About these data: all values are estimated by a machine-learned model of the named method and are neither calculated nor measured. Some random noise has been added.

With exchange and correlation described by ML-HSE06, the binding energy (separated minus paired, all defects neutral) for the nearest-neighbour configuration of a substitutional Fe atom and the Ta_Si substitutional defect in Si (Fd-3m) is 2.4 eV.
For the nearest-neighbour configuration of substitutional Au on the Ge site and one Cd atom in place of a host Si atom in SiGe, ordered as zinc blende (the real alloy is random), the ML-HSE06 binding energy (energy released when two neutral defects form a neutral pair) is 1.33 eV.
The binding energy obtained with ML-HSE06 for one H atom in an interstitial position and the Li interstitial side by side in Ge (Fd-3m) (remark: all defects neutral) is 0.94 eV.
The ML-HSE06 data give the defect binding energy (pair and separate parts all uncharged, positive means bound) for a complex of the W-on-Si substitution and one Ni atom in an interstitial position at nearest-neighbour separation in Si (Fd-3m) as 2.9 eV.
If you need the incremental interstitial binding energy for the BeV complex in Si (Fd-3m) after capturing the Li interstitial (remark: all defects neutral), ML-HSE06 gives 2.24 eV.
Turning to interstitial W next to Hf occupying one Ge site in Ge (Fd-3m), the ML-HSE06 binding energy (separated minus paired, all defects neutral) amounts to about 1.6 eV.
For Sb substituting for Si immediately neighbouring substitutional Ru on the Si site in silicon, the neutral-state binding energy at the ML-HSE06 level of theory is 1.6 eV.
